Neural-network predictions (not calculations).

gallium-silicon-selenium glass (47 at.% Ga, 13 at.% Si and 40 at.% Se) / ML-r2SCAN+D3 (remark: a learned potential made the glass) / per-atom formation energy: -0.43 eV per atom
Li₄FeIrO₆ (C2) / ML-r2SCAN+U / bulk modulus B0: 110 GPa
tetragonal chalcocite (Cu₂S), substitutional zinc impurity at the copper site / ML-HSE06 (remark: further charges may be stable) / ε(1+/0) − Ev: 1.68 eV
Ge₀.₈₇₅Sn₀.₁₂₅–Si₀.₃₁₂₅Ge₀.₆₈₇₅ heterointerface, pseudomorphic on Si(001) / ML-HSE06 with spin–orbit coupling (remark: this method failed a lab check) / conduction band offset Ec(second layer) − Ec(first layer): 0.00 eV
ordered Ta₀.₈Nb₀.₂W (P4/mmm) / ML-r2SCAN / formation enthalpy: -0.07 eV per atom
amorphous Zn52In24Al16Ga8 oxide / ML-r2SCAN (remark: a learned potential made the glass) / static dielectric constant: 12.7
palladium containing dissolved aluminum at 600 kelvin / ML-r2SCAN / intergranular segregation free energy: -0.17 eV
AgIn3As2Se2 (Pmmn), (001) surface / ML-RPBE / adsorption energy of CO calculated with the RPBE functional: -0.08 eV